All results below come from a machine-learned surrogate that estimates what the named method would give; none is a calculation or measurement. Some random noise has been added.

Method: ML-estimated HSE06; property: pair stabilization energy (energy saved by combining two neutral defects into a neutral complex); structure: a complex of Br occupying one Ge site and the Cr-on-Si substitution at nearest-neighbour separation in SiGe; value: 2.0 eV.
Our ML-estimated HSE06 estimate of the pair stabilization energy (energy saved by combining two neutral defects into a neutral complex) for the nearest-neighbour configuration of the B_Si substitutional defect and Sr at a site normally held by Si in SiGe is about 1.1 eV.
What does ML-estimated HSE06 give for the pair binding energy (energy of the isolated neutral defects minus that of the neutral pair) of silicon with Sn at a site normally held by Si sitting right next to the Al_i defect? about 0.4 eV.
For one vanadium atom in an interstitial position held at a complex of one vacancy and three Ge on adjoining lattice sites in silicon (remark: all defects neutral), we find the ML-estimated HSE06 incremental interstitial binding energy to be 3.10 eV.
